Values estimated by a neural network for real and hypothetical materials.

[ML-HSE06] YAsO4 (R-3m): predicted band gap = 6.04 eV
[ML-r²SCAN] Zn impurity in Ag at T = 400 K: free energy of segregation to grain boundaries = -0.13 eV